Surrogate-model predictions

[ML-HSE06] hexagonal La2O3, N_O-P_La complex: binding energy (Fermi level at the conduction band's bottom) = 0.06 eV
[estimated HSE06] anatase TiO2, N_O-F_i complex: energy gain upon N_O(+5) + F_i(0) → N_O–F_i(+5) = 0.67 eV
[ML-estimated HSE06] InGaZnO4 in P2/m, substitutional Si on the O sublattice next to a Ga vacancy, an ordered alloy: binding energy for Si_O(+2) + v_Ga(-1) → Si_O–v_Ga(+1) = 6.84 eV
[surrogate HSE06] bulk 2H-MoS2, complex of Ga at a Mo site and an extra, interstitial Mo atom: complex binding energy with E_F at mid-gap = 2.55 eV
[estimated HSE06] Hf0.5Zr0.5O2 in hafnia's polar orthorhombic form, with Hf and Zr in alternate (001) planes, As_Zr-Na_Hf pair: association energy for As_Zr(-3) + Na_Hf(-3) → As_Zr–Na_Hf(-6) = -0.84 eV
[estimated HSE06] polar orthorhombic HfO2, H interstitial paired with Mn substituting for Hf at nearest-neighbour distance: neutral-state association energy = 3.88 eV
[ML-estimated HSE06] zinc-blende GaAs, Mg_Ga-Ga_i complex: defect-pair binding energy for Mg_Ga(-1) + Ga_i(+1) → Mg_Ga–Ga_i(0) = 0.59 eV
[surrogate HSE06] wurtzite AlN, In on the Al sublattice next to the H_i defect: charge-conserving binding energy for In_Al(0) + H_i(+1) → In_Al–H_i(+1) = 0.16 eV
[surrogate HSE06] quartz-type GeO2, Cd_Ge-N_O complex: fixed-charge binding energy (q = -3) = -1.73 eV
[estimated HSE06] zinc-blende SiGe, Be replacing a Si atom next to Sb substituting for Ge, an ordered alloy: neutral complex dissociation energy = 2.06 eV
[ML-estimated HSE06] tungstenite (WS2) in P63/mmc, Zn_W substitutional defect adjacent to one O atom in an interstitial position: binding energy (positive if they attract) (Fermi level at mid-gap) = 0.31 eV
[estimated HSE06] diamond, nearest-neighbour pair of an interstitial Na atom and the N_C substitutional defect: binding energy (attraction positive) for N_C(-1) + Na_i(+1) → N_C–Na_i(0) = 2.7 eV
[ML-predicted HSE06] sphalerite (ZnS), Be on the Zn sublattice in the first coordination shell of the Mn_i defect: stabilization energy of the pair in Be_Zn(0) + Mn_i(+2) → Be_Zn–Mn_i(+2) = 0.46 eV
[surrogate HSE06] 4H-SiC in P63mc, Ru_Si-Ni_i complex: binding energy (attraction positive) for Ru_Si(+1) + Ni_i(0) → Ru_Si–Ni_i(+1) = 0.71 eV
[ML-estimated HSE06] wurtzite GaN, F replacing a N atom next to N at a Ga site: energy released by the reaction F_N(0) + N_Ga(0) → F_N–N_Ga(0) = 3.26 eV
[ML-estimated HSE06] monoclinic ZrO2, complex of F on the O site and an extra, interstitial O atom: complex binding energy with E_F at the host's own trapped hole's level = -0.98 eV